{"formula": "monoclinic GeAs4Pd6Se4S", "sg": "C2, No. 5", "xc": "ML-r²SCAN", "predicted energy gap [eV]": 0.00}
{"formula": "film of SrMg(100) on MgTe2(110)", "xc": "ML-r2SCAN+rVV10 with HSE06 band edges", "remark": "this method failed a lab check", "electron injection barrier [eV]": 0.39}
{"formula": "CoMo3S6", "sg": "R-3", "xc": "ML-r²SCAN", "K0 [GPa]": 83}
{"formula": "tetragonal Cd5TeSe4", "sg": "I-4m2, No. 119", "xc": "ML-r2SCAN+rVV10", "enthalpy of formation [eV/atom]": -0.68}
{"formula": "TbPtSb", "sg": "F-43m", "case": "Sn on Sb's site, in the growth that favours it most", "xc": "ML-r2SCAN with HSE06 band edges", "remark": "further charges may be stable", "defect formation energy at mid-gap [eV]": -0.44}
{"formula": "monoclinic PdInTe4", "sg": "P2/c, No. 13", "xc": "ML-HSE06 with spin-orbit coupling", "predicted energy gap [eV]": 0.00}
{"formula": "Cs2PuBiTeWO4", "sg": "I4mm", "xc": "ML-HSE06", "predicted energy gap [eV]": 0.37}
{"formula": "trigonal Ag3Mg2AsO6", "sg": "P3_112, No. 151", "xc": "ML-r²SCAN", "remark": "without LO-TO splitting", "highest optical phonon frequency at Γ [cm^-1]": 692}